# Predictions of a model fitted to DFT for real and hypothetical materials

When O on the As site (O_As) in Ta4Co5As5 (I-4) is calculated with ML-r2SCAN with HSE06 band edges (remark: further charges may be stable), the (+1/0) CTL above the VBM is 0.71 eV.